Learned estimates of DFT results for possibly hypothetical materials (not calculations).

With ML-HSE06 with spin–orbit coupling, we obtain for the interface of ZnₓCd₁₋ₓTe (x = 0.3125) with CdS₁₋ₓTeₓ (x = 0.6875) on CdTe(001) (remark: this method failed a lab check) a barrier height for electrons going from Zn₀.₃₁₂₅Cd₀.₆₈₇₅Te to CdS₀.₃₁₂₅Te₀.₆₈₇₅ of -0.39 eV. With ML-r2SCAN+rVV10, we obtain for BeMg₂Fr₃Sb₃Te₉ (space group No. 11) an estimated bandgap of 1.14 eV.